{"formula": "cubic HfO₂(111)/ZnAs(001) interface", "xc": "ML-r2SCAN+rVV10", "remark": "this method failed a lab check", "work of separation (WoS) [J m-2]": 0.6}
{"formula": "cubic ZrO₂(111)/PtCoO₂(0001) interface", "xc": "ML-r2SCAN+rVV10", "remark": "this method failed a lab check", "work of separation (WoS) [J m-2]": 3.1}
{"formula": "Ba₃V₂O₈(0001)/HfB₂(0001) interface, fit 2", "xc": "ML-r2SCAN+rVV10", "remark": "this method failed a lab check", "work of separation (WoS) [J m-2]": 1.3}
{"formula": "Ti₂AlC(0001)/BAs(111)A interface, fit 3", "xc": "ML-r2SCAN+rVV10", "remark": "this method failed a lab check", "work of separation (WoS) [J m-2]": 4.0}
{"formula": "P-3m1 Ti2O(10-10) on P41212 SiO2(100)", "xc": "ML-r2SCAN+rVV10", "remark": "this method failed a lab check", "work of separation (WoS) [J m-2]": 3.7}
{"formula": "Immm Nb3B4(001) on Pnma Ir2Si(100)", "xc": "ML-r2SCAN+rVV10", "remark": "this method failed a lab check", "work of separation (WoS) [J m-2]": 5.6}
{"formula": "Te(101̄0)/WC(101̄0) interface, fit 3", "xc": "ML-r2SCAN+rVV10", "remark": "this method failed a lab check", "work of separation (WoS) [J m-2]": 1.2}
{"formula": "RbTmO₂(0001)/Ba₂ZnAs₂(010) interface", "xc": "ML-r2SCAN+rVV10", "remark": "this method failed a lab check", "work of separation (WoS) [J m-2]": 0.2}
{"formula": "ZrSe₂(0001)/PbSe(100) interface, fit 4", "xc": "ML-r2SCAN+rVV10", "remark": "this method failed a lab check", "work of separation (WoS) [J m-2]": 0.4}
{"formula": "InBr(010)/trigonal SiO₂(011̄1) interface, fit 3", "xc": "ML-r2SCAN+rVV10", "remark": "this method failed a lab check", "work of separation (WoS) [J m-2]": 0.8}
{"formula": "YPt₃(110)/CdTe(110) interface", "xc": "ML-r2SCAN+rVV10", "remark": "this method failed a lab check", "work of separation (WoS) [J m-2]": 2.0}
{"formula": "Na(110)/TiAlN₂(001) [rock salt (100)] interface", "xc": "ML-r2SCAN+rVV10", "remark": "this method failed a lab check", "work of separation (WoS) [J m-2]": 0.6}